- amorphous Al21.2Ta10.1Y4.7O64: ML-DFT (r2SCAN) (remark: a learned potential made the glass) formation energy -3.16 eV/atom
- rhombohedral gallium oxide (10-11)/InGaP2(100) [zincblende (110)] heterojunction: ML-r2SCAN+rVV10 with HSE06 band edges valence offset (film less substrate) -3.08 eV
- Ga0.875Al0.125Sb/InP0.8125As0.1875 heterostructure on InP(001): ML-HSE06+SOC (remark: this method failed a lab check) hole barrier from the first layer into the second 1.11 eV
- W(NH3)O3 [P1], at 300 K: ML-DFT (r2SCAN) isotopically pure lattice thermal conductivity 4.6 W/(m K)
- K2MgS2 [Immm, orthorhombic]: ML-DFT (r2SCAN) electron effective mass 0.34 m_e
- β-Ga1.5Al0.5O3/β-Al0.75In0.5Ga0.75O3 heterostructure on β-Al0.75Ga1.25O3(−201): an ML model of a dielectric-dependent hybrid+SOC (remark: this method failed a lab check) hole barrier from the first layer into the second -0.40 eV
- amorphous B78Ga17In5 oxide: ML-DFT (r2SCAN) (remark: a learned potential made the glass) static dielectric constant 4.99
- CuZnGaSe3 [I-42d, tetragonal]: ML-r2SCAN+rVV10 predicted band gap 0.70 eV
- AlBiS6O21 [F-43m, cubic]: ML-DFT (r2SCAN) predicted band gap 4.14 eV
- Ba2YMg4Fe2Sn4 [P2/m, monoclinic]: ML-DFT (r2SCAN) formation energy -0.36 eV/atom
- amorphous InGeAs (atomic ratio In:Ge:As = 12:68:20): ML-DFT (r2SCAN) (remark: a learned potential made the glass) static dielectric constant 25.0
- AlNi3Ga4 [P4/mmm, tetragonal], (104) surface plane: ML-DFT (r2SCAN) work function 4.64 eV
- SrCaZn2As3 [C2/m]: ML-DD-r2SCANH predicted band gap 0.88 eV
- Ba7Be2Sb2Te6 [P-3m1, trigonal], (10-11) surface plane: ML-r2SCAN+rVV10 ionization potential 3.80 eV
- germanium dioxide (110) (rutile structure) with a titanium aluminide (101) overlayer: ML-r2SCAN+rVV10 with HSE06 band edges electron barrier 0.48 eV
- single-layer h-BN/molybdenum disilicide (110) interface: ML-r2SCAN+rVV10 with HSE06 band edges (remark: this method failed a lab check) electron barrier 2.61 eV